# Neural-network predictions for possibly hypothetical materials

According to ML-r2SCAN, Y4In2O9 in P-3c1 has an ion-clamped dielectric constant (r²SCAN) of 4.02.

At the ML-r²SCANh level, Li$_2$NbO$_2$(AsO$_4$) in Pn$\bar{3}$, No. 201 shows a high-frequency dielectric constant of 3.80.